## cubic ZnSe (110) covered by monoclinic Lu<sub>2</sub>SiO<sub>5</sub> (10-1)
ML-r2SCAN+rVV10 with HSE06 band edges results
valence offset (film less substrate): -2.45 eV

## arsenic (As) (Fd-3m), Hf substitutional
an ML model of the study of a defect (r2SCAN, against HSE06's band edges) results
remark: further charges may be stable
defect's formation energy in mid-gap, under the growth that favours it: 3.06 eV

## Sr(OH)I (Pnma)
ML-r2SCAN and r2SCAN+rVV10 results
static dielectric constant: 7.7

## solid solution of barium in aluminum at a temperature of 500 K
ML-r2SCAN meta-GGA results
free energy of segregation to grain boundaries: -2.25 eV